{"compound": "LiCu2Te6", "space_group": "No. 11", "system": "neutral missing Cu atom", "method": "ML-r2SCAN meta-GGA", "change of the net moment by a vacancy [μB]": -0.001}
{"compound": "CsCdP", "space_group": "No. 129", "method": "ML-r2SCAN+SOC", "r2SCAN gap with the coupling [eV]": 0.75}
{"compound": "BaSrNi3", "space_group": "No. 156", "method": "ML-r2SCAN+rVV10", "colour CIELAB (L*)": 74.5}
{"compound": "GeGaS3F", "space_group": "No. 14", "system": "N-for-S substitution", "method": "ML-HSE06 hybrid DFT", "remark": "further charges may be stable", "transition level below conduction band (+1/0) [eV]": 3.05}